Properties predicted by machine learning for known or invented materials (not calculations)

1. RuVO5(110) surface (Pbam): ML-r²SCAN ionization potential 7.4 eV
2. AlAsSe4(116) surface (P-42c): ML-r²SCAN ionization potential 5.9 eV
3. C15H13BrO3S (P21), (122) surface: ML-r²SCAN ionization potential 5.6 eV
4. Ra2Nb2O7(110) surface (C2/m): ML-r²SCAN ionization potential 5.9 eV
5. H8PtO6(0001) surface (R-3): ML-r²SCAN ionization potential 5.1 eV
6. MgGa2SiAs4(021) surface (P2221): ML-r2SCAN+rVV10 ionization potential 5.2 eV
7. MgHfSe3(031) surface (Pnma): ML-r2SCAN+rVV10 ionization potential 6.0 eV
8. KP3O8(0001) surface (P-3): ML-r²SCAN ionization potential 5.9 eV
9. BiAgSe2(102) surface (P21/c): ML-r²SCAN ionization potential 5.1 eV
10. Rb2Dy2ZrBi4Se13(001) surface (Pnma): ML-r2SCAN+rVV10 (remark: 4f levels left out) ionization potential 5.1 eV
11. KTaO3(001) surface (C2/m): ML-r2SCAN+rVV10 ionization potential 4.9 eV
12. CdIn2SnSb4 (I-42m), (102) surface: ML-r2SCAN+rVV10 ionization potential 4.7 eV
13. Cu2SnO4 (Imma), (110) surface: ML-r²SCAN ionization potential 5.6 eV
14. BaCr2Te4(231) surface (Pmmn): ML-r2SCAN+D4 ionization potential 4.5 eV
15. Ca3BiI3(111) surface (Pm-3m): ML-r2SCAN+rVV10 ionization potential 4.6 eV
16. Hf3SeS5 (Pmn21), (010) surface: ML-r2SCAN+rVV10 ionization potential 6.5 eV